Estimates from a network trained on simulations for possibly hypothetical materials (not first-principles results):

ML-HSE06+SOC run on junction between AlAs1−xPx (x = 0.6875) and AlAs, pseudomorphic on GaAs(001) (remark: this method failed a lab check) finished: valence band offset ΔEv (positive if lower in AlAs) = -0.22 eV